| Formula | Space group | Theory | Formation energy [eV per atom] |
|---|---|---|---|
| GdNiSi3 | Cmmm | ML-r²SCAN+rVV10 | -0.71 |